Estimated by a model fitted to DFT

When the N–N complex (N(i)–N(O)) in monoclinic hafnium dioxide (P21/c) is calculated with estimated HSE06 (remark: shallow levels aren't counted), the trap level Et − Ev (2+/+) is 2.11 eV.